Learned estimates of DFT results for materials that may not exist (not simulated directly).

1. Ru (ruthenium) in P63/mmc, dilute Ta solute: ML-r2SCAN enthalpy of solution from the pure element -0.7 eV
2. GdSc6CoO12 in Cm: ML-r2SCAN predicted band-gap energy 1.6 eV
3. Ca3Sc2In3Rh8 in R-3m: ML-r2SCAN E_f -0.7 eV atom⁻¹
4. amorphous Si0.39La0.37B0.24O1.69: ML-r2SCAN (remark: a learned potential made the glass) ε(0) 11
5. V2WMoC3 in Cm: ML-r2SCAN modulus of rigidity 172 GPa
6. Pm3Pt2Au3 in P-62m: ML-r2SCAN+rVV10 E_f -1.0 eV atom⁻¹
7. amorphous silicon magnesium oxynitride (Mg/(Si+Mg) = 0.25, N/(N+O) = 0.14): an ML model of a learned potential density 2.5 g cm⁻³
8. VNi3Be4Ge4 in P-3m1, (10-14) surface: ML-PBEsol work function Φ 4.7 eV
9. cubic Cr (100)/rhombohedral Sb2Te2Se (0001) interface: ML-r2SCAN+rVV10 with HSE06 band edges (remark: this method failed a lab check) Ec − EF at the interface -0.2 eV
10. (0001)-oriented Sc7NBr12 surface in R-3: ML-r2SCAN+rVV10 work function Φ 3.9 eV
11. Au2RhMg in P4/mmm: ML-r2SCAN, quasi-harmonic to first order average linear CTE at 300 K (r2SCAN) 13 10⁻⁶/K
12. Ta2MnCr2F14 in P21/c: ML-HSE06 electronic contribution to the dielectric constant 2.3
13. Fe2W2MoO12 in R3m: ML-HSE06 electronic contribution to the dielectric constant 3.4
14. ordered W0.5Mo0.5Se2 in P21/m, Ta atom occupying a W lattice site (Ta_{W}), in the growth that favours it most: ML-r2SCAN+rVV10 with HSE06 band edges (remark: further charges may be stable) ΔHf (EF = E_VBM + Eg/2) -0.4 eV
15. largely disordered SrZr in contact with amorphous HfSiO4: ML-r2SCAN (remark: a learned potential made the glass) W_sep (unrelaxed) 3.1 J m⁻²
16. YPtGe in Pnma, neutral Y vacancy, Y-rich: ML-r2SCAN formation enthalpy 4.0 eV